Estimates for ideal, clean interfaces

1. hexagonal Ru(0001)/tetragonal Pt<sub>2</sub>Si(112) stack: ML-estimated r2SCAN+rVV10 work of separation 3.89 J/m²